Output of a DFT surrogate for possibly hypothetical materials (not first-principles results):

Formula, Space group, Functional, Remark, Predicted band gap [eV]
PbSbVO₅, C2/m, ML-HSE06, -, 3.08
Na₂Ge₂S₅, Pna2₁, ML-DD-RSH-CAM with spin-orbit coupling, -, 4.46
C₆O₂F₄, P2₁/c, ML-HSE06, -, 3.32
GaBaSbS₄, P2₁/m, ML-HSE06, -, 2.90
CsDyCdTe3, Cmcm, ML-HSE06, 4f levels left out, 2.20
IrSnNa₄O₆, R3̄m, ML-HSE06, -, 1.36
SnHg₂SiSe₂, R3, ML-HSE06, -, 0.71
AsSbS₃, P2/m, ML-GW (G0W0 from r2SCAN), -, 1.95
Pr₂SiSe, R3̄m, ML-HSE06, 4f levels left out, 0.00
SnCrIrO₆, P4₂nm, ML-HSE06, -, 1.01
GdLiP₄O₁₂, Cccm, ML-HSE06, -, 7.50
In₄V₃Mn₄AsS₁₅O₅, Amm2, ML-HSE06, -, 1.30